Estimates for ideal, clean interfaces

At the estimated r²SCAN+rVV10 level, Fm-3m Ir2P(100) on P-3m1 Er2O2Se(01-11) (remark: this method failed a lab check: work of separation) shows a W_sep of 1.76 J/m^2.

According to estimated r²SCAN+rVV10, MnPt(001) [P4/mmm] on top of HfRu(100) [Pm-3m] has a W_sep of 4.39 J/m^2.

At the estimated r²SCAN+rVV10 level, Rh(111) [Fm-3m] on top of BeS(110) [F-43m] (remark: this method failed a lab check: work of separation) shows a W_sep of 1.61 J/m^2.

According to estimated r²SCAN+rVV10, Al(111) [Fm-3m] on top of YSi₂(10-11) [P6/mmm] has a W_sep of 1.48 J/m^2.

At the estimated r²SCAN+rVV10 level, I4/mcm V5Si3(101) on P-3m1 Ta2C(0001) shows a W_sep of 4.89 J/m^2.

According to estimated r²SCAN+rVV10, F-43m TbNiSb(110) on F-43m TaRuSb(110) has a W_sep of 3.43 J/m^2.

According to estimated r²SCAN+rVV10, I4/mmm NbGa3(001) on P4/mmm BaNb4O6(001) has a W_sep of 1.41 J/m^2.

At the estimated r²SCAN+rVV10 level, P63/mmc Sm(0001) on P63/mcm Sc5Ge3(10-11) shows a W_sep of 2.2 J/m^2.

According to estimated r²SCAN+rVV10, ZrTe(10-10) [P-6m2] on top of Gd₃GaO₆(110) [Cmc2₁] (remark: this method failed a lab check: work of separation) has a W_sep of 0.39 J/m^2.

At the estimated r²SCAN+rVV10 level, TaNi₂(112) [I4/mmm] on top of AuSn₄(010) [Ccce] shows a W_sep of 2.78 J/m^2.

According to estimated r²SCAN+rVV10, P-3m1 CaCd2P2(10-11) on I-42m Cu2CdGeSe4(001) has a W_sep of 0.69 J/m^2.

At the estimated r²SCAN+rVV10 level, Fm-3m Th(100) on Fddd RuGa2(010) (remark: this method failed a lab check: work of separation) shows a W_sep of 3.05 J/m^2.

According to estimated r²SCAN+rVV10, MoO₃(100) [Pnma] on top of WS₂(0001) [P6₃/mmc] has a W_sep of 0.25 J/m^2.

According to estimated r²SCAN+rVV10, ZrO₂(100) [P4₂/nmc] on top of Ag₂MoO₄(110) [Fd-3m] has a W_sep of 1.41 J/m^2.

According to estimated r²SCAN+rVV10, TaSi₂(0001) [P6₄22] on top of ZrTe₃(001) [P2₁/m] has a W_sep of 1.36 J/m^2.

According to estimated r²SCAN+rVV10, the Sc₂Si₂O₇(110) (thortveitite structure)/TiAl(101) interface (remark: this method failed a lab check: a work of adhesion's change between two substrates) has a W_sep of 1.31 J/m^2.

At the estimated r²SCAN+rVV10 level, Fd-3m Si(100) on Pm-3m CsAu(100) shows a W_sep of 1.62 J/m^2.

At the estimated r²SCAN+rVV10 level, TiTc(100) [Pm-3m] on top of Nb(110) [Im-3m] shows a W_sep of 5.11 J/m^2.

At the estimated r²SCAN+rVV10 level, Cu(111) [Fm-3m] on top of Ru₂B₃(10-11) [P6₃/mmc] shows a W_sep of 3.69 J/m^2.

According to estimated r²SCAN+rVV10, the CaZrO₃(001) (orthorhombic perovskite structure)/Tl(0001) interface (remark: this method failed a lab check: a work of adhesion's change between two substrates) has a W_sep of 0.52 J/m^2.

According to estimated r²SCAN+rVV10, Ti₂O(0001) [P-3m1] on top of Bi₂OS₂(001) [P4/nmm] (remark: this method failed a lab check: work of separation) has a W_sep of 3.5 J/m^2.

At the estimated r²SCAN+rVV10 level, NbAs(101) [I4₁md] on top of TmNiSb(110) [F-43m] (remark: this method failed a lab check: work of separation) shows a W_sep of 2.61 J/m^2.

According to estimated r²SCAN+rVV10, VTc(111) [Pm-3m] on top of Ag₂GeS₃(100) [Cmc2₁] (remark: this method failed a lab check: work of separation) has a W_sep of 2.54 J/m^2.

At the estimated r²SCAN+rVV10 level, ZnSe(111)A [F-43m] on top of AgCuS(001) [Cmcm] shows a W_sep of 1.48 J/m^2.